A fitted model's guesses for possibly hypothetical materials (not first-principles results).

Within ML-r²SCAN+rVV10 with HSE06 band edges, Pd(111) on CaSnO3(001) (orthorhombic perovskite structure) is found to have an electron barrier of 1.3 eV. Within ML-r²SCAN+rVV10 with HSE06 band edges, Sr(111)/rock salt-type NaF(110) is found to have an electron barrier of 1.3 eV. Ru(0001)/rock salt-type KCl(001) was studied in ML-r²SCAN+rVV10 with HSE06 band edges, where its electron barrier equals 2.7 eV. Within ML-r²SCAN+rVV10 with HSE06 band edges, Pd(111)/SiC(11−20) (4H type) is found to have an electron barrier of 1.8 eV. Pb(111)/rhombohedral perovskite-type LaAlO3(11−20) was studied in ML-r²SCAN+rVV10 with HSE06 band edges, where its electron barrier equals 1.4 eV. Pd(111)/fluorite-type CdF2(111) was studied in ML-r²SCAN+rVV10 with HSE06 band edges, where its electron barrier equals 1.1 eV. Cd(0001)/andalusite-type Al2SiO5(001) was studied in ML-r²SCAN+rVV10 with HSE06 band edges, where its electron barrier equals 3.2 eV. Zr(0001) on Sc2Si2O7(111) (thortveitite structure) was studied in ML-r²SCAN+rVV10 with HSE06 band edges, where its electron barrier equals 1.6 eV.